Estimates, from a fitted model

For each compound: ML-estimated elastic constant C11 [GPa]; ML-estimated heat of formation [eV/atom]; ML-estimated room-temperature thermal conductivity [W/(cm K)]; ML-estimated tensile modulus [gigapascals]
Al2C: 300 -0.19 0.26 237
FeAlPt2: 250 -0.69 0.24 202
P6/mmm TiGa0.0788B1.8912: 614 -1.05 0.80 535
Sr2CeMoO6: 190 -3.03 0.019 132
F2: 6.3 -0.22 0.023 8.9
GeIrW: 390 -0.18 0.076 252
Ti0.65V0.35: 140 -0.01 0.14 80
PrRu4Bi12: 120 -0.13 0.016 80
Sn0.05Pb0.95: 51 -0.02 0.19 28.6
CrAgI4: 36 -0.47 0.0052 24.0
LaInTl: 90 -0.54 0.09 72
Rb3H2I3Br2: 20 -1.23 0.0049 13.7
Ca2.99Mg0.01Fe1.96Cu0.04Ge3O12: 240 -2.43 0.059 184
Fm-3m Li3PrF6: 110 -3.66 0.022 97
Xe0.94Os0.06: 7.7 -0.37 0.015 6.3
Pd0.77Ir0.23: 280 0.08 0.64 203
Lu0.3Ta0.7Co2: 290 -0.26 0.10 228
Zr3Si: 200 -0.63 0.066 166
Mo3Sb3.3Te3.7: 160 -0.23 0.038 130
LuRh2Mo2C: 340 -0.42 0.13 217
Sc3Rh3Tl7Si5: 140 -0.42 0.12 97
Cu2.9492Co0.6816Fe0.2272Be0.142: 200 0.04 0.60 155
C0.05Ne0.95: 3.4 -1.37 0.034 5.4
Hf0.93Y0.07O1.909: 390 -3.89 0.042 247
Li4Cd2SiP2O11: 140 -2.47 0.021 113
CaGeO2: 110 -2.36 0.035 88
Fd-3m Dy2Ti2S7: 140 -1.85 0.009 103
Fm-3m Co2GeZr: 240 -0.60 0.18 206
Y0.2Lu0.8Ni2B2C: 290 -0.50 0.21 200
Rb0.94Cs0.06CdF3: 110 -2.69 0.029 66
NdSi4Ru4: 310 -0.74 0.14 240